Machine-learning estimates, not calculations

{"compound": "NdHg (110)/RuAl (111)", "method": "estimated r²SCAN+rVV10", "ideal work of separation [J m⁻²]": 3.7}
{"compound": "Ag2SO4 (011)/cubic CuI (110)", "method": "estimated r²SCAN+rVV10", "ideal work of separation [J m⁻²]": 0.7}
{"compound": "TiC (100)/Ni2B (110)", "method": "estimated r²SCAN+rVV10", "ideal work of separation [J m⁻²]": 3.1}
{"compound": "CrB (111)/TiSi2 (001) [Cmcm]", "method": "estimated r²SCAN+rVV10", "ideal work of separation [J m⁻²]": 3.4}